Estimated by a model fitted to DFT

Task: estimate the estimated r2SCAN+rVV10 result for P63/mmc Hf(0001) on Fm-3m PtIn2(110).
Answer: work of separation 3.2 J/m2

Task: estimate the estimated r2SCAN+rVV10 result for orthorhombic Mo2C (101) deposited on B2 NdZn (111).
Answer: work of separation 3.4 J/m2

Q: What does estimated r2SCAN+rVV10 give for L12 VRh3 (111) deposited on tetragonal Sr2TiO4 (001) (remark: this method failed a lab check: work of separation)?
A: The work of separation is 1.5 J/m2.

Q: What does estimated r2SCAN+rVV10 give for Cd (0001)/NaTaO3 (120) (orthorhombic perovskite type) (remark: this method failed a lab check: a work of adhesion's change between two substrates)?
A: The work of separation is 0.4 J/m2.

Q: What does estimated r2SCAN+rVV10 give for hexagonal ZrB2 (10-11) deposited on hexagonal TaB2 (10-11)?
A: The work of separation is 2.9 J/m2.

Task: estimate the estimated r2SCAN+rVV10 result for tetragonal W2B (101) deposited on CrB-type TaB (111).
Answer: work of separation 7.8 J/m2

Task: estimate the estimated r2SCAN+rVV10 result for Cmcm Fe3Al2Si4(010) on Pm-3m CsAu(110) (remark: this method failed a lab check: work of separation).
Answer: work of separation 1.3 J/m2

Task: estimate the estimated r2SCAN+rVV10 result for Pt(111) on ZnWO4(010) (wolframite structure) (remark: this method failed a lab check: a work of adhesion's change between two substrates).
Answer: work of separation 0.8 J/m2